Estimates from a network trained on simulations for real and hypothetical materials (not simulated directly).

ML-r2SCAN on a learned potential's paths gives Ag vacancy migration in SnCoAg₂Se₄ (space group I4̄2m) (ion charge: 1, path: the easiest) a diffusion barrier of 0.50 eV.

ML-r2SCAN+rVV10 predicts that cubic InP(100) covered by tetragonal TaP(001) (remark: this method failed a lab check) has an interface separation energy of 3.54 J m⁻².